Machine-learning estimates, not calculations

Ga migration by the vacancy mechanism in Al [Fm-3m] (fcc, on Al's site, paired with a vacancy of Al) was studied in ML-estimated r²SCAN, where its migration barrier equals 0.82 eV. Within surrogate HSE, migration of the tungsten interstitial in GaP (charge state +1) is found to have a migration barrier of 1.36 eV. Bi migration by the interstitial mechanism in CaF2 [Fm-3m] (fluorite-type, charge +1) was studied in ML-HSE, where its migration barrier equals 1.27 eV. Within ML-estimated HSE, migration of the lutetium interstitial in monoclinic HfO2 (charge state +3) is found to have a migration barrier of 2.31 eV. Migration of the boron interstitial in orthorhombic Si2N2O (charge state +1) was studied in ML-r²SCAN, where its migration barrier equals 0.96 eV. Within ML-r²SCAN, vacancy-assisted diffusion of substitutional carbon on tellurium sites in ZnTe (charge state 0) is found to have a migration barrier of 1.91 eV. Migration of the selenium interstitial in rhombohedral YOF (charge state 0) was studied in surrogate HSE, where its migration barrier equals 1.21 eV. Migration of the selenium interstitial in zircon-type ZrSiO4 (charge state -2) was studied in ML-estimated r²SCAN, where its migration barrier equals 0.5 eV. Within surrogate r²SCAN, migration of the silicon interstitial in GaSb (charge state +2) is found to have a migration barrier of 0.91 eV. Within ML-estimated r²SCAN, migration of the copper interstitial in bulk 2H-WS2 (charge state +2) is found to have a migration barrier of 0.61 eV. Vacancy-assisted diffusion of substitutional lanthanum on gallium sites in β-Ga2O3 (charge state -3) was studied in ML-estimated HSE, where its migration barrier equals 2.49 eV. Migration of the silicon interstitial in AlN (charge state +2) was studied in estimated r²SCAN, where its migration barrier equals 1.34 eV. Migration of the cobalt interstitial in ZnO (charge state +1) was studied in surrogate HSE, where its migration barrier equals 0.76 eV. Migration of the cadmium interstitial in tetragonal ZrO2 (charge state 0) was studied in ML-r²SCAN, where its migration barrier equals 1.22 eV. Within estimated r²SCAN, vacancy-assisted diffusion of substitutional arsenic on silver sites in Ag is found to have a migration barrier of 0.52 eV. Sb migration by the interstitial mechanism in BeO [P63mc] (wurtzite, charge -1) was studied in ML-estimated r²SCAN, where its migration barrier equals 1.45 eV. Migration of the sulfur interstitial in ordered ferroelectric Hf0.5Zr0.5O2 (charge state 0) was studied in ML-predicted r²SCAN, where its migration barrier equals 0.9 eV. Migration of the sulfur interstitial in garnet Y3Al5O12 (charge state 0) was studied in estimated HSE, where its migration barrier equals 0.9 eV. Within ML-estimated r²SCAN, vacancy-assisted diffusion of substitutional gold on silicon sites in fluorite-type CoSi2 is found to have a migration barrier of 1.77 eV. Within surrogate HSE, migration of the antimony interstitial in bulk 2H-WSe2 (charge state +1) is found to have a migration barrier of 1.11 eV. Migration of the hafnium interstitial in Si (charge state +2) was studied in estimated r²SCAN, where its migration barrier equals 1.98 eV. Migration of the copper interstitial in orthorhombic YF3 (charge state +2) was studied in ML-HSE, where its migration barrier equals 1.55 eV. Vacancy-assisted diffusion of substitutional niobium on cadmium sites in CdTe (charge state -1) was studied in ML-HSE, where its migration barrier equals 1.54 eV. Vacancy-assisted diffusion of substitutional gallium on germanium sites in Ge (charge state +1) was studied in ML-estimated HSE, where its migration barrier equals 1.34 eV. Within estimated r²SCAN, migration of the manganese interstitial in rutile SnO2 (charge state +1) is found to have a migration barrier of 0.45 eV. Lu migration by the interstitial mechanism in C [Fd-3m] (diamond-cubic, charge +1) was studied in ML-predicted r²SCAN, where its migration barrier equals 3.22 eV. La migration by the interstitial mechanism in BN [F-43m] (zinc-blende, charge +3) was studied in ML-r²SCAN, where its migration barrier equals 3.48 eV. N migration by the interstitial mechanism in Co [P63/mmc] (hcp) was studied in ML-r²SCAN, where its migration barrier equals 1.07 eV. Vacancy-assisted diffusion of substitutional iron on gallium sites in GaAs (charge state -5) was studied in ML-r²SCAN, where its migration barrier equals 1.89 eV. B migration by the interstitial mechanism in GeO2 [P3121] (α-quartz, charge 0) was studied in surrogate HSE, where its migration barrier equals 2 eV. Within estimated r²SCAN, vacancy-assisted diffusion of substitutional barium on silicon sites in 4H-SiC (charge state +2) is found to have a migration barrier of 5.34 eV. Within ML-estimated HSE, migration of the iron interstitial in ZnSe (charge state 0) is found to have a migration barrier of 0.54 eV.